Estimates from a network trained on simulations for possibly hypothetical materials (not simulated directly):

AgBi2Te3Cl in R-3m was studied in ML-r2SCAN+rVV10, where its elastic constant (C33) equals 39 GPa.